Estimates for ideal, clean interfaces

ZrO$_{2}$(11$\bar{1}$) (P2$_{1}$/c) with a ZrC(100) (Fm$\bar{3}$m) overlayer; ML-estimated r2SCAN+rVV10 (remark: this method failed a lab check: work of separation); ideal work of separation: 1.32 J m-2
P-3m1 TiSe2(0001) on P63/mmc Mo2GaC(10-12); ML-estimated r2SCAN+rVV10; ideal work of separation: 1.32 J m-2
Fm-3m Ag(100) on I4/m Ba2CaWO6(110); ML-estimated r2SCAN+rVV10 (remark: this method failed a lab check: work of separation); ideal work of separation: 0.82 J m-2
CoSi(110) (P2$_{1}$3) with an Ir$_{3}$Si(001) (I4/mcm) overlayer; ML-estimated r2SCAN+rVV10; ideal work of separation: 4.34 J m-2